Estimates, from a fitted model

# ML-estimated bulk modulus [GPa]
As4INO6F4 21
Hf3GeC2 (space group P6_3/mmc) 200
YbTe9N2 (space group P6/mmm) 31
Eu2S3 80
Tm7As3O18 130
Sr5Ti2N6 80
Ba2ZrIrO6 170
TmTaO4 (thulium tantalate) 170